Estimates, from a fitted model

Columns: ML-estimated thermal conductivity [W/(m K)]; ML-estimated atomic volume [Å³]
Ba₅Ti₂As₆: 1.1 31.5
Li₂Bi₂PtS₆: 1.1 21.3
cubic AgSbS₁.₂Se₀.₈ [#225]: 0.32 23.2
BiYbS3: 1.0 24.0
O₇Cl₅: 2.1 17.74
Cs6Sr9Sb12Al4: 0.8 38.7
RbSmCrAgTe₄: 0.61 30.3
InSb₀.₉₃Bi₀.₀₇: 5.0 34.3
monoclinic Nd₂IrO₅ [#15]: 2.9 13.73
ZnSiP₀.₁₁Sb₁.₈₉: 7.2 26.6
In₄HgCl₂O₁₂: 1.6 14.98
tetragonal Ag₂CdS₂ [#139]: 0.57 20.0
Zn0.9In0.1S: 5.2 20.4
CaNiWN2O10: 1.7 11.90
TlSe₀.₂S₀.₈: 0.45 26.4
Sr2Be2SeO7: 2.3 12.40